Estimates, from a fitted model

Columns: ML-estimated energy gap [electronvolts]; ML-estimated static dielectric constant; ML-estimated highest phonon frequency [cm^-1]; ML-estimated formation enthalpy [eV atom⁻¹]; ML-estimated Debye θ [K]
AgRuS2O7 | 2.42 7.5 1166 -1.2 307
Na6Ga6Sn2Ge5S24 | 2.88 10.0 434 -0.8 237
AgZn2AlS4 (I-42m, tetragonal) | 3.21 8.0 442 -1.0 311
RbCuS | 2.27 7.4 333 -0.9 197
Na8SiS6 | 3.37 8.3 500 -1.3 316
BaNa4C6S6N6 | 4.31 6.8 1896 -0.39 219
Li3TaO7.98Se0.02 | 4.20 10.2 884 -1.7 422
ZnC2(SN)2 | 4.17 6.0 2085 0.04 224
K2NdTlGeS5 | 2.67 14.0 403 -1.3 206
Cs2MnSb2S5 | 1.88 14.6 349 -0.9 165
Ge0.04Pb0.9Se0.96O0.1 | 0.43 201 118 -0.52 160
BaTbLiTe3 | 1.86 14.5 215 -1.7 184
LaEr3S6 | 2.31 17.3 338 -2.4 280
Tl0.5Li1.5O | 2.82 16.3 571 -1.6 282
InBiFe2O6 | 1.80 30.4 652 -1.6 403
In0.02Ga0.98P | 2.26 11.2 376 -0.51 437
EuMgSnS4 | 2.04 10.8 379 -1.4 257
Rb4Y2GeS7 | 3.06 9.4 389 -1.7 227
KRhSe2 | 1.18 11.6 235 -0.8 257
GaVO4 | 3.03 10.5 990 -2.3 514
CsRb(PS4)2 | 3.01 7.0 634 -0.71 176
LiV3Cd3O11 | 3.04 11.2 930 -2.1 371
Sr5(Ga2Te5)2 | 1.08 12.3 218 -1.2 170
HgTbSe2Br | 2.09 15.4 237 -1.3 152
Na3.65Eu2.35GaAs4 (P63mc) | 0.79 14.1 241 -0.9 233
Sr2ZnGe2Se6O | 2.51 9.9 585 -1.3 225
Cu0.6Al0.9Se2.4 | 1.39 10.8 387 -0.71 232
SiS3 (P21/m, monoclinic) | 2.98 5.6 668 -0.63 238
Zr0.5Sc0.5O1.9009 | 4.73 33.3 803 -3.8 646
Ba2AlTaO6 (Fm-3m, cubic) | 4.60 19.4 788 -3.4 484
Bi0.46Sb1.54Se2.85S0.15 | 1.00 94 243 -0.26 173
K1.98Cs0.02N4O7 | 3.15 4.86 1522 -0.74 233